Machine-learning estimates, not calculations

When Hf on Cd's site next to Y on Cd's site in sphalerite-type CdTe is calculated with estimated HSE06, the binding energy associated with Hf_Cd(+2) + Y_Cd(+1) → Hf_Cd–Y_Cd(+3) is -0.5 eV.